Properties predicted by machine learning for real and hypothetical materials

formula & symmetry & case & theory & result \\
\hline
TiPt8 on top of diamond(111) & - & - & ML-DFT-r2SCAN & specific interfacial energy 3.37 J/m2 \\
CsLaCdS3 & Cmcm & - & ML-r2SCAN+rVV10 & incompressibility 26.6 GPa \\
MgGa2N2 & R-3m & (10-11) surface plane & ML-r2SCAN+rVV10 & E_vac − E_VBM 4.19 eV \\
Co3S4 & P3112 & - & ML-PBEsol+U & clamped-ion dielectric permittivity ε(∞) 24.4 \\